Properties predicted by machine learning for possibly hypothetical materials (not simulated directly)

When I4/mmm Th2N2Te (103) contacted by P4/mmm TiAlN2 (001) [rock salt (100)] is calculated with ML-r²SCAN+rVV10 with HSE06 band edges (remark: this method failed a lab check), the E_c − E_F at the interface is 0.29 eV.

When an In0.0625Al0.875Ga0.0625N/AlGaN (Al fraction 0.875) heterostructure grown on GaN(0001) is calculated with ML-HSE06 + SOC (remark: this method failed a lab check), the CBO (second layer relative to the first layer) is 0.24 eV.

We ran ML-r²SCAN+rVV10 on Ni2BPSe6 (space group No. 62) and found that its predicted energy band gap is 0.45 eV.

When Ba12TiNbIr2Au4 (space group No. 166) is calculated with ML-DFT (r2SCAN), the shear elastic modulus is 7.5 GPa.

When an AgTaO3/SrGeO3 heterostructure grown on AgTa0.25Sb0.75O3(001) is calculated with an ML model of a dielectric-dependent hybrid + SOC (remark: this method failed a lab check), the CBO (second layer relative to the first layer) is -1.59 eV.

We ran ML-r²SCAN+rVV10 with HSE06 band edges on Cr (110) in contact with Sn-ended CaSnO3 (010) and found that its E_c − E_F at the interface is 0.63 eV.

We ran ML-DFT (r2SCAN) on K3LiThF8 (space group No. 2) and found that its m_h is 18.7 m₀.

We ran ML-r²SCAN with hybrid band edges on amorphous Nb0.7Al0.3O2.2/1L MoTe2 (remark: a learned potential made the glass; this method failed a lab check) and found that its CBO (insulator relative to the semiconductor) is 0.05 eV.

When a F substitutional on O (F_O) in sulfur dioxide (space group No. 61) is calculated with ML-hybrid DFT (HSE06) (remark: further charges may be stable), the charge-state transition level (+/0) referenced to the VBM is 1.62 eV.

When glassy Si0.72Y0.28O1.13N0.49 is calculated with ML-DFT (r2SCAN) (remark: a learned potential made the glass), the formation energy is -2.54 eV/atom.

We ran ML-GW (G0W0 from r²SCAN) on Fr6LiPb3Cl19 (space group No. 2) and found that its predicted energy band gap is 3.24 eV.

When GeV2O4 (space group No. 227) is calculated with ML-HSE06, on the structure from r²SCAN+U, the optical dielectric constant is 4.83.

When a dilute Sc impurity in iron (space group No. 194) is calculated with ML-DFT (r2SCAN), the solution energy relative to the elemental solute is 0.39 eV.

When the (131) surface plane of strontium selenide (space group No. 63) (from the bulk band edges) is calculated with ML-r²SCAN+rVV10, the ionization potential is 4.50 eV.

When amorphous SiO2/HfO2 with a mixed-oxide dipole layer (75% Gd, 25% Dy) is calculated with ML-DFT (r2SCAN) (remark: a learned potential made the glass; this method failed a lab check; the HfO2 is largely crystalline), the threshold voltage shift is -0.433 V.

When Ag2MgSnSe3S (space group Cm) is calculated with ML-HSE06 + SOC, the electron effective mass is 0.154 m₀.

When a F substitutional on Se (F_Se) in K3NaSn3Se8 (space group No. 125) is calculated with an ML model of the study of a defect (r²SCAN+rVV10, against HSE06's band edges) (remark: further charges may be stable), the energy of formation of the defect with the Fermi energy at the gap centre, in the growth limit that favours it is 1.12 eV.

We ran ML-DFT (r2SCAN) on Co3Pt (space group No. 51) and found that its intraband plasma frequency is 5.73 eV.

We ran ML-r²SCAN+U+rVV10 on Fe(H2VSe4)2·2H2O (space group No. 14) (remark: without LO-TO splitting) and found that its highest Γ-point phonon frequency is 3325 1/cm.

When Au on Ca's site in SrCaSi (space group Pnma) is calculated with ML-hybrid DFT (HSE06) (remark: further charges may be stable), the charge-state transition level (+/0) referenced to the VBM is 0.25 eV.

We ran ML-DFT (r2SCAN) on PuTiMo2C4 (space group No. 187) and found that its shear elastic modulus is 163 GPa.

We ran ML-DFT (r2SCAN) on MnPd2 (space group No. 140) and found that its predicted energy band gap is 0.00 eV.

When glassy Ti0.66Si0.34O1.85N0.1 is calculated with an ML model of a learned potential, the ρ_mass is 3.45 g/cm³.

When Cu on Zn's site in ZnO (space group F-43m) (in the growth that favours it most) is calculated with ML-r²SCAN with HSE06 band edges (remark: further charges may be stable), the energy of defect formation with the Fermi level at the gap centre is 0.84 eV.